Estimates, from a fitted model

# ML-estimated band gap [electron volts]
CeSBO₂ | 2.86
La₀.₉₄Y₀.₀₆IO | 4.76
CdS₀.₆₂Te₀.₃₈ | 1.69
LuSiO₃ (Pnma) | 6.76
Ca5Si2.88Ge0.12O11 | 6.62
Sr₃Y₂(PS₄)₄ | 3.22
Cs₂HfBi₀.₄₁Sb₀.₅₉Br₆ | 1.59
CuIRuO₂ | 0.76
Cs₄Ru₁.₉Ta₀.₁OCl₁₀ | 1.16
In0.15Ga0.85N | 2.77
KZn0.3Cd0.7AsS3 | 2.43
Ba8Al12Fe10O41 | 3.11
TaMnVO₆ | 1.65
Cs₄K₃Bi₉S₁₇ | 1.32
barium hexafluorohafnate | 9.32
LiBZn₂Br₂O₃ | 6.00
Rb₁.₉K₀.₁CoO₂ | 2.24
CsAlSe₃ | 2.29
terbium(III) selenide | 1.77
Cs₂Hg₂PtCl₈ | 2.82
RbYS1.8O0.2 | 3.88
Cs₀.₆K₀.₄In₅S₈ | 2.22
Sm₂ZrSnO₆ | 3.11
NaZnAsH2O5 | 4.60
LaY₃S₆ | 2.36
Sn0.96Co0.04O2 | 3.69
Rb₄P₃Ni₃S₁₂ | 1.79
Zn₂GeAu₂S₅ | 2.23
Ba6BiB3Se12 | 1.95
CaYO₃ | 4.82
Br₆Ba₄Te₀.₂Se₀.₈ | 4.46
Yb0.98Sm0.02F3 | 5.15